# Predictions of a model fitted to DFT

We ran an ML model of a dielectric-dependent hybrid with spin–orbit coupling on the SrxPb1−xHfO3 (x = 0.5)–PbTiO3 heterointerface, pseudomorphic on K0.5Ag0.5TaO3(001) (remark: this method failed a lab check) and found that its CBM of PbTiO3 relative to Sr0.5Pb0.5HfO3 is -1.3 eV. We ran an ML model of a dielectric-dependent hybrid with spin–orbit coupling on the KNbO3–KxAg1−xSbO3 (x = 0.5) heterointerface, pseudomorphic on SrTiO3(001) (remark: this method failed a lab check) and found that its CBM of K0.5Ag0.5SbO3 relative to KNbO3 is -1.4 eV. We ran an ML model of a dielectric-dependent hybrid with spin–orbit coupling on the CaSnO3–PbHfO3 heterointerface, pseudomorphic on PbTiO3(001) (remark: this method failed a lab check) and found that its CBM of PbHfO3 relative to CaSnO3 is -0.3 eV. When KNbO3/AgTaO3 on KSbO3(001) is calculated with an ML model of a dielectric-dependent hybrid with spin–orbit coupling (remark: this method failed a lab check), the CBM of AgTaO3 relative to KNbO3 is 0.8 eV. When NaTaO3/CaZr0.5Ge0.5O3 on YScO3(001) is calculated with an ML model of a dielectric-dependent hybrid with spin–orbit coupling (remark: this method failed a lab check), the CBM of CaZr0.5Ge0.5O3 relative to NaTaO3 is 2.0 eV. When the BaxPb1−xHfO3 (x = 0.5)–SrZrO3 heterointerface, pseudomorphic on GdScO3(001) is calculated with an ML model of a dielectric-dependent hybrid with spin–orbit coupling (remark: this method failed a lab check), the CBM of SrZrO3 relative to Ba0.5Pb0.5HfO3 is 1.0 eV. When the β-(AlxGa1−x)2O3 (x = 0.375)–β-AlGaO3 heterointerface, pseudomorphic on β-Ga2O3(010) is calculated with an ML model of a dielectric-dependent hybrid with spin–orbit coupling (remark: this method failed a lab check), the CBM of β-AlGaO3 relative to β-Al0.75Ga1.25O3 is 0.3 eV. When PbZr0.75Sn0.25O3/SrSnO3 on PrScO3(001) is calculated with an ML model of a dielectric-dependent hybrid with spin–orbit coupling (remark: this method failed a lab check), the CBM of SrSnO3 relative to PbZr0.75Sn0.25O3 is -0.3 eV.